Estimated by a model fitted to DFT

## cubic Ir2P(110)/tetragonal Ni2B(211) junction
ML-estimated r²SCAN+rVV10 results
work of separation: 3.93 J/m²

## Ag(001)/WO2(100) interface
ML-estimated r²SCAN+rVV10 results
remark: this method has passed no lab check, and failed one on pairs that react
work of separation: 1.15 J/m²

## tetragonal InBi(001)/hexagonal CdS(10-10) junction
ML-estimated r²SCAN+rVV10 results
remark: this method failed a lab check: work of separation
work of separation: 0.33 J/m²

## Fd-3m YIr2(110) on P-4m2 AlInAs2(100) [zincblende (110)]
ML-estimated r²SCAN+rVV10 results
remark: this method failed a lab check: work of separation
work of separation: 2.63 J/m²